Formula & Theory & Remark & Young's modulus [GPa] \\
\hline
amorphous Fe–As–Te–Se (11 at.% Fe, 11 at.% As, 22 at.% Te and 56 at.% Se) & ML-r2SCAN+rVV10 & a learned potential made the glass & 18 \\
amorphous SnInZnGaOx (Sn:In:Zn:Ga = 35:26:24:15) & ML-r2SCAN+rVV10 & a learned potential made the glass & 114 \\